Surrogate-model predictions

{"formula": "cubic Cs(110) on top of hexagonal Tm(0001)", "xc": "ML-r2SCAN+rVV10", "work of separation [J/m²]": 0.7}
{"formula": "orthorhombic Rh2S3(100) on top of orthorhombic Ba2PdF6(100)", "xc": "ML-r2SCAN+rVV10", "work of separation [J/m²]": 1}
{"formula": "cubic LaS(100) on top of trigonal PdTe2(0001)", "xc": "ML-r2SCAN+rVV10", "work of separation [J/m²]": 1.4}
{"formula": "ZnF2(100) (rutile type) covered by Cu3Au(111)", "xc": "ML-r2SCAN+rVV10", "remark": "this method has passed no lab check, and failed one on pairs that react", "work of separation [J/m²]": 0.6}